{"formula": "MnCl2", "sg": "P-3m1", "xc": "ML-r2SCAN+U+rVV10", "Debye temperature θ_D from the average phonon frequency [K]": 320}
{"formula": "tetragonal InRa2O3Br", "sg": "P4/nmm", "xc": "ML-r2SCAN meta-GGA", "Debye temperature θ_D from the average phonon frequency [K]": 370}
{"formula": "orthorhombic TiCaSi2O7", "sg": "Cmcm", "xc": "ML-r2SCAN meta-GGA", "Debye temperature θ_D from the average phonon frequency [K]": 910}
{"formula": "orthorhombic C2H2O4Pb", "sg": "P2_12_12_1", "xc": "ML-r2SCAN+U", "Debye temperature θ_D from the average phonon frequency [K]": 1486}
{"formula": "Na2AlGaTe4", "sg": "I4/mcm", "xc": "ML-r2SCAN+rVV10", "Debye temperature θ_D from the average phonon frequency [K]": 245}
{"formula": "cubic MgZn3Se4", "sg": "P-43m", "xc": "ML-r2SCAN meta-GGA", "Debye temperature θ_D from the average phonon frequency [K]": 312}
{"formula": "ScMn2", "sg": "Immm", "xc": "ML-r2SCAN meta-GGA", "Debye temperature θ_D from the average phonon frequency [K]": 343}
{"formula": "rhombohedral MoV2Ca4Ba2O14", "sg": "R-3", "xc": "ML-r2SCAN meta-GGA", "Debye temperature θ_D from the average phonon frequency [K]": 653}
{"formula": "rhombohedral Ba2TeSe", "sg": "R-3m", "xc": "ML-r2SCAN+rVV10", "Debye temperature θ_D from the average phonon frequency [K]": 170}
{"formula": "rhombohedral RhZnH6", "sg": "R-3", "xc": "ML-r2SCAN meta-GGA", "Debye temperature θ_D from the average phonon frequency [K]": 1694}
{"formula": "tetragonal CaRa3H8", "sg": "I4/mmm", "xc": "ML-r2SCAN meta-GGA", "Debye temperature θ_D from the average phonon frequency [K]": 1034}
{"formula": "rhombohedral CaTiSe3O12", "sg": "R3c", "xc": "ML-r2SCAN meta-GGA", "Debye temperature θ_D from the average phonon frequency [K]": 778}